A fitted model's guesses for known or invented materials (not calculations):

Crystal & Symmetry & Theory & Remark & Estimated electronic band gap [eV] \\
\hline
LiO$_{12}$P$_{4}$Tb & P2$_{1}$/c, monoclinic & ML-r2SCAN & 4f levels left out & 6.8 \\
PdSnP$_{2}$ & Pbcn & ML-r2SCAN+rVV10 & - & 0.0 \\
MgBe$_{2}$Se$_{3}$ & Cc & ML-r2SCAN & - & 3.2 \\
CsPaOsO$_{6}$ & Imma & ML-r2SCAN & - & 0.0 \\
Cs$_{3}$KTe$_{8}$Ru$_{2}$ & P1 & ML-r2SCAN & - & 0.6 \\
Bi$_{2}$(SO$_{4}$)$_{3}$ & C2/c & ML-r2SCAN+rVV10 & - & 5.0 \\
Ta$_{4}$Cr$_{2}$Ge$_{5}$ & Ibam & ML-r2SCAN & - & 0.0 \\
Nb5CuSi3Sb3 & I4/mcm & ML-revTPSS & - & 0.0 \\